Machine-learning estimates.

formula, space group, case, functional, remark, result
Ga₀.₁₁As₀.₄Te₀.₄₉ glass, -, -, ML-r2SCAN+rVV10, a learned potential made the glass, Young's modulus 22.3 GPa
Tl3CeU2Se6, C2/m, Pb on Tl's site, ML-r2SCAN+rVV10 with HSE06 band edges, further charges may be stable, transition level above valence band (0/-1) 1.23 eV